## melt-quenched amorphous Zr-Mo-Si (24 at.% Mo and 9 at.% Si, balance Zr)
ML-DFT (r2SCAN) results
remark: a learned potential made the glass
formation energy per atom: -0.04 eV atom⁻¹

## amorphous N49Y44Ge7 at 2.429 g/cm³
ML-r2SCAN+rVV10 results
remark: a learned potential made the glass
formation energy per atom: -1.67 eV atom⁻¹

## glassy Y$_{42.6}$Sr$_{3.2}$O$_{28.2}$N$_{26}$
ML-r2SCAN+rVV10 results
remark: a learned potential made the glass
formation energy per atom: -2.61 eV atom⁻¹

## glassy Al$_{23.2}$B$_{10.7}$Si$_9$O$_{33.7}$N$_{23.4}$
ML-r2SCAN+rVV10 results
remark: a learned potential made the glass
formation energy per atom: -2.18 eV atom⁻¹